The (110) surface plane of Na3POSe3 (Cmc21, no. 36) (from the bulk band edges) was studied in ML-r²SCAN, where its valence band maximum below the vacuum level equals 5.44 eV.